ML-DFT-PBEsol predicts that the (010) surface of B1 N1 Nd1 (space group No. 63) has a surface energy of 1.19 J/m².
ML-DFT (r2SCAN) gives a-Co67Si24P9 (remark: a learned potential made the glass; the modulus is about 15% above a fully relaxed glass's) a Young's modulus of 185 GPa.
ML-hybrid DFT (HSE06) gives As6 Cr1 Hf1 Ni4 Ti2 (space group No. 132) a predicted band gap of 0.00 eV.
ML-r2SCAN+rVV10 gives melt-quenched amorphous Ta2O5–Y2O3–SiO2–HfO2 (41.4 mol% Ta2O5, 14.8 mol% Y2O3, 23.4 mol% SiO2, 20.3 mol% HfO2) (remark: a learned potential made the glass) a density of 6.79 g/cm³.
ML-hybrid DFT (HSE06) gives the (0001) surface of SeO (space group P3121) (from the bulk band edges) an ionization potential of 6.17 eV.
ML-HSE06 + SOC gives the In0.9375Al0.0625As0.5625P0.4375–GaSb heterointerface, strained to In0.5Al0.5Sb (001) (remark: this method failed a lab check) a hole barrier from the first layer into the second of -0.54 eV.
ML-DFT (r2SCAN) predicts that BiAsO4 (space group C2/c) has a mean linear thermal expansion at 300 K of 11.2 ppm/K.
ML-r2SCAN+rVV10 gives the (211) surface of YLa3O6 (space group P21/c) a surface energy of 1.19 J/m².
ML-DFT (r2SCAN) predicts that Cu1 Mg1 O8 W2 (space group No. 194) (300 K) has an isotopically pure lattice thermal conductivity of 3.6 W/(m K).
ML-DFT (r2SCAN) gives Cu1 Pt4 Zn3 (space group No. 139) a plasma frequency of 6.57 eV.
ML-DFT (r2SCAN) gives the (110) surface of Ge2 N1 V3 (space group No. 213) a surface energy of 1.46 J/m².
ML-r2SCAN+rVV10 gives ZrNCl monolayer contacted by Re(0001) a unrelaxed work of separation of 0.45 J/m².
ML-r2SCAN+rVV10 predicts that the (010) surface of Cs1 Ru4 S2 Ta8 (space group No. 63) has a work function of 1.75 eV.
ML-r2SCAN with hybrid band edges gives an a-Sc0.8Y0.2O1.5/GaN gate stack (remark: a learned potential made the glass; this method failed a lab check) an electron barrier of 1.63 eV.
ML-r2SCAN+U gives Ag1 Cr1 F4 O1 (space group No. 2) a plasma frequency of 1.01 eV.
ML-r2SCAN+rVV10 gives Ti5Al2C3(0001)/NiGe(011) (remark: this method failed a lab check) a work of separation of 3.81 J/m².
ML-r2SCAN+rVV10 predicts that PbI2 monolayer contacted by Pb(110) has a unrelaxed work of separation of 0.24 J/m².
ML-r2SCAN+rVV10 gives tetragonal BaTiO3(100)/rhombohedral MoS2(0001) (remark: this method failed a lab check) a work of separation of 0.52 J/m².
ML-r2SCAN with HSE06 band edges predicts that a native O interstitial (O_{i}) in La2 O2 S1 (space group No. 164) (remark: further charges may be stable) has a transition level above valence band (+1/0) of 0.36 eV.
ML-DFT (r2SCAN) gives the Zr_Sb–Sb_Zr double antisite in Nb12 Sb5 Ta10 Zr3 (space group No. 198) (charge: 0) an energy to exchange two nearby atoms of 0.51 eV.
an ML model of a dielectric-dependent hybrid + SOC predicts that the BaTiO3–La0.5Bi0.5Al0.5Ga0.5O3 heterointerface, strained to SrTiO3 (001) (remark: this method failed a lab check) has a hole barrier from the first layer into the second of -0.17 eV.
ML-DFT (r2SCAN) predicts that a neutral missing C atom (v_{C}) in C1 Sb3 (space group No. 164) (carbon-rich environment) has a formation energy of 1.92 eV.
ML-DFT-PBEsol gives Hf4 N3 P1 (space group No. 81) a resistivity at 300 K of 34.3 μΩ cm.
an ML model of the study of adsorption in HSE06 (starting from r2SCAN's structures) gives the (111) surface of Ga1 Ni3 (space group No. 221) an adsorption energy of H2O by HSE06 of -0.41 eV.
ML-r2SCAN+rVV10 gives melt-quenched amorphous Se52Sb43Ge5 (remark: a learned potential made the glass) a density of 5.25 g/cm³.
ML-DFT (r2SCAN) predicts that Nb8Ge2B14IrW7 (space group P-6m2) has a formation energy of -0.57 eV per atom.
ML-r2SCAN+rVV10 gives melt-quenched amorphous Al2O3–MgO–ZrO2–HfO2 (22.7 mol% Al2O3, 33.1 mol% MgO, 29.4 mol% ZrO2, 14.7 mol% HfO2) (remark: a learned potential made the glass) a formation energy of -3.35 eV/atom.
ML-DFT (r2SCAN) gives Cs2 O8 S2 Sn1 (space group No. 6) a mean electron effective mass of 1.93 electron masses.
ML-DFT (r2SCAN) gives BaLa2FeSe5 (space group I4/mcm) a hole mass of 2.51 m_e.
an ML model of the study of adsorption in HSE06 (starting from r2SCAN's structures) predicts that the (100) surface of C1 Ti1 (space group No. 225) has an adsorption energy of H by HSE06 of -0.61 eV.
ML-r2SCAN+rVV10 predicts that melt-quenched amorphous HfO2–SrO (71 mol% HfO2, 29 mol% SrO) (remark: a learned potential made the glass) has a density of 7.87 g/cm³.
ML-r2SCAN+rVV10 with HSE06 band edges gives tetragonal BaTiO3(100) deposited on Y3GaO6(110) a valence offset (film less substrate) of 0.11 eV.